According to ML-r2SCAN, melt-quenched amorphous 75.7SiO₂–18.3P₂O₅–5.9MgO (mol%) (remark: a learned potential made the glass) has an ε(0) of 4.23.
At the ML-r2SCAN level, amorphous Si92Sr8 oxynitride with 22% N (remark: a learned potential made the glass) shows an ε(0) of 5.68.
According to ML-r2SCAN, melt-quenched amorphous 87TeO₂–13Al₂O₃ (mol%) (remark: a learned potential made the glass) has an ε(0) of 16.5.
According to ML-r2SCAN, melt-quenched amorphous Si₀.₅₅Al₀.₂₂B₀.₁₅Ca₀.₀₈O₁.₀₇₆N₀.₄₃₉ (remark: a learned potential made the glass) has an ε(0) of 6.55.
At the ML-r2SCAN level, amorphous Ga28Te31Se41 (remark: a learned potential made the glass) shows an ε(0) of 17.1.
According to ML-r2SCAN, amorphous Al61Ba34Si5 oxynitride with 19% N (remark: a learned potential made the glass) has an ε(0) of 11.5.
At the ML-r2SCAN level, melt-quenched amorphous 26.6Ta₂O₅–31.6WO₃–24.1TeO₂–17.7TiO₂ (mol%) (remark: a learned potential made the glass) shows an ε(0) of 18.4.
At the ML-r2SCAN level, amorphous Nb79Ga12Hf9 oxide (remark: a learned potential made the glass) shows an ε(0) of 20.4.
According to ML-r2SCAN, amorphous Nb93Al7 oxide (remark: a learned potential made the glass) has an ε(0) of 22.1.
At the ML-r2SCAN level, melt-quenched amorphous 76HfO₂–17TiO₂–7SiO₂ (mol%) (remark: a learned potential made the glass) shows an ε(0) of 18.9.
At the ML-r2SCAN level, melt-quenched amorphous Ge₂₆In₂₁Te₅₃ (remark: a learned potential made the glass) shows an ε(0) of 26.1.
At the ML-r2SCAN level, amorphous Te31S69 (remark: a learned potential made the glass) shows an ε(0) of 13.0.
At the ML-r2SCAN level, melt-quenched amorphous 56.4ZnO–10.5Ga₂O₃–19.9SnO₂–13.3HfO₂ (mol%) (remark: a learned potential made the glass) shows an ε(0) of 14.4.
According to ML-r2SCAN, melt-quenched amorphous Bi₀.₉Mg₀.₁O₀.₃₇₁N₀.₇₂ (remark: a learned potential made the glass) has an ε(0) of 27.2.
At the ML-r2SCAN level, amorphous N68W27Si5 oxide (remark: a learned potential made the glass) shows an ε(0) of 9.0.
According to ML-r2SCAN, amorphous In79Zn16Co5 oxide (remark: a learned potential made the glass) has an ε(0) of 15.8.
At the ML-r2SCAN level, amorphous Zr66Nb34 oxide (remark: a learned potential made the glass) shows an ε(0) of 23.9.
At the ML-r2SCAN level, melt-quenched amorphous P₂₄S₇₆ (remark: a learned potential made the glass) shows an ε(0) of 5.94.
At the ML-r2SCAN level, melt-quenched amorphous 56.5HfO₂–17.6Nb₂O₅–25.9SrO (mol%) (remark: a learned potential made the glass) shows an ε(0) of 17.8.
At the ML-r2SCAN level, amorphous Y57Si31Co12 oxide (remark: a learned potential made the glass) shows an ε(0) of 13.6.
According to ML-r2SCAN, melt-quenched amorphous 48.2Y₂O₃–27.2Al₂O₃–24.6ZrO₂ (mol%) (remark: a learned potential made the glass) has an ε(0) of 16.5.
At the ML-r2SCAN level, melt-quenched amorphous 67ZnO–26.6HfO₂–6.4Ga₂O₃ (mol%) (remark: a learned potential made the glass) shows an ε(0) of 14.8.
At the ML-r2SCAN level, melt-quenched amorphous 59.7SnO₂–20.9GeO₂–14.7ZnO–4.7In₂O₃ (mol%) (remark: a learned potential made the glass) shows an ε(0) of 13.6.
According to ML-r2SCAN, amorphous Ge25S75 (remark: a learned potential made the glass) has an ε(0) of 5.41.
At the ML-r2SCAN level, melt-quenched amorphous Si₇₃C₂₇ (ρ = 2.184 g/cm³) (remark: a learned potential made the glass) shows an ε(0) of 16.1.
At the ML-r2SCAN level, melt-quenched amorphous Ge₀.₅₃B₀.₂₃Y₀.₂₄O₀.₉₇₆N₀.₅₂₆ (remark: a learned potential made the glass) shows an ε(0) of 11.4.
At the ML-r2SCAN level, melt-quenched amorphous 64SiO₂–15BaO–11HfO₂–10SrO (mol%) (remark: a learned potential made the glass) shows an ε(0) of 7.9.
According to ML-r2SCAN, melt-quenched amorphous 27.4Al₂O₃–49.7SiO₂–22.9ZrO₂ (mol%) (remark: a learned potential made the glass) has an ε(0) of 8.0.
According to ML-r2SCAN, amorphous Ga23As15In62 (remark: a learned potential made the glass) has an ε(0) of 25.4.
According to ML-r2SCAN, melt-quenched amorphous 63.9Ta₂O₅–36.1MgO (mol%) (remark: a learned potential made the glass) has an ε(0) of 17.3.
At the ML-r2SCAN level, amorphous Co82Ta10P8 oxide (remark: a learned potential made the glass) shows an ε(0) of 13.0.
According to ML-r2SCAN, melt-quenched amorphous 48.6SnO₂–35.8ZnO–12.7Y₂O₃–2.9In₂O₃ (mol%) (remark: a learned potential made the glass) has an ε(0) of 15.7.